Estimated by a model fitted to DFT

When Co migration by the interstitial mechanism in SiC (F-43m) (3C, charge 0) is calculated with estimated r2SCAN, the migration barrier is 1.84 eV.